{"formula": "Zr₂HfPbS₆", "sg": "Cm", "xc": "ML-r2SCAN meta-GGA", "bulk modulus B [GPa]": 43.7}
{"formula": "CuBe(OH)3Cl", "sg": "P21/m", "case": "(001) surface, from the bulk band edges", "xc": "ML-HSE06 hybrid DFT", "ionization energy [eV]": 7.33}
{"formula": "YRbSiSe₄", "sg": "P-1", "xc": "ML-r²SCAN+rVV10", "predicted bandgap [eV]": 2.47}
{"formula": "InAlAs₂ (110) with a VPd₃ overlayer", "xc": "ML-r2SCAN meta-GGA", "specific interfacial energy [J/m2]": 0.18}